junction between Pb₀.₅Ba₀.₅TiO₃ and KNb₀.₇₅Ta₀.₂₅O₃, (001) orientation, at the in-plane lattice constant of KNbO₃ by an ML model of a dielectric-dependent hybrid+SOC (remark: this method failed a lab check) => valence band discontinuity ΔEv (positive if higher in Ba₀.₅Pb₀.₅TiO₃) 0.78 eV
rhombohedral Y₃OTi (R-3), (02-21) face by ML-r2SCAN => work function Φ 3.10 eV